Surrogate-model predictions

anti-Ruddlesden–Popper Ca4Bi2O(001)/cubic RuGe(100) interface
functional: ML-predicted r2SCAN+rVV10
W_sep: 1.82 J/m2

CoAl(110) deposited on V-ended V3Si(111)
functional: ML-predicted r2SCAN+rVV10
remark: this method has passed no lab check, and failed one on pairs that react
W_sep: 3.98 J/m2

rhombohedral LaCuO3(01-12)/orthorhombic ScGe(010) interface
functional: ML-predicted r2SCAN+rVV10
W_sep: 6.06 J/m2

hexagonal BaAg5(11-21)/hexagonal Nb3S4(10-10) interface
functional: ML-predicted r2SCAN+rVV10
W_sep: 1.39 J/m2

cubic DyH2(110)/hexagonal MoN(11-20) interface
functional: ML-predicted r2SCAN+rVV10
W_sep: 2.88 J/m2

Fm-3m Al(100) on P63/m Nb3S4(10-10)
functional: ML-predicted r2SCAN+rVV10
W_sep: 1.69 J/m2

α-V2C(110)/antiperovskite Ti3InN(110) interface
functional: ML-predicted r2SCAN+rVV10
W_sep: 5.3 J/m2

hexagonal BaAgP(10-10)/trigonal ZrS2(0001) interface
functional: ML-predicted r2SCAN+rVV10
W_sep: 0.55 J/m2

hexagonal Cd(10-10)/orthorhombic Ge2ON2(110) interface
functional: ML-predicted r2SCAN+rVV10
remark: this method failed a lab check: work of separation
W_sep: 1.38 J/m2

Cu3Au(111) on MoSi2(110) (molybdenum disilicide structure)
functional: ML-predicted r2SCAN+rVV10
remark: this method has passed no lab check, and failed one on pairs that react
W_sep: 3.12 J/m2

bcc K(100)/orthorhombic KCuO2(010) interface
functional: ML-predicted r2SCAN+rVV10
remark: this method failed a lab check: work of separation
W_sep: 0.7 J/m2

P-3m1 SrMg2N2(0001) on Cmcm CaSO4(001)
functional: ML-predicted r2SCAN+rVV10
W_sep: 0.56 J/m2

orthorhombic Ni2Ge(101)/monoclinic As2S3(010) interface
functional: ML-predicted r2SCAN+rVV10
remark: this method failed a lab check: work of separation
W_sep: 1.1 J/m2

cubic TaIr3(100)/fcc Pt(111) interface
functional: ML-predicted r2SCAN+rVV10
W_sep: 5.88 J/m2

orthorhombic CaH2(001)/cuprite Cu2O(111) interface
functional: ML-predicted r2SCAN+rVV10
W_sep: 1.34 J/m2

C2/m Hf2Te(001) on Fm-3m YB12(100)
functional: ML-predicted r2SCAN+rVV10
W_sep: 1.79 J/m2

Al(001) deposited on ReO3(110)
functional: ML-predicted r2SCAN+rVV10
remark: this method has passed no lab check, and failed one on pairs that react
W_sep: 1.59 J/m2

orthorhombic InPO4(011)/cubic SrO(100) interface
functional: ML-predicted r2SCAN+rVV10
W_sep: 0.66 J/m2

rock-salt HoAs(100)/cubic GaAs(100) interface
functional: ML-predicted r2SCAN+rVV10
remark: this method failed a lab check: work of separation
W_sep: 1.23 J/m2

Cu3Au(111) deposited on CaWO4(001)
functional: ML-predicted r2SCAN+rVV10
remark: this method failed a lab check: a work of adhesion's change between two substrates
W_sep: 0.46 J/m2

orthorhombic MoP2(111)/fcc Ac(100) interface
functional: ML-predicted r2SCAN+rVV10
W_sep: 2.56 J/m2

orthorhombic V3B4(001)/orthorhombic CaSO4(010) interface
functional: ML-predicted r2SCAN+rVV10
remark: this method failed a lab check: work of separation
W_sep: 1.04 J/m2

hexagonal CrSb(0001)/hexagonal LiPd(0001) interface
functional: ML-predicted r2SCAN+rVV10
W_sep: 2.79 J/m2

orthorhombic Nb3B4(001)/tetragonal Sr4P2O(110) interface
functional: ML-predicted r2SCAN+rVV10
remark: this method failed a lab check: work of separation
W_sep: 1.11 J/m2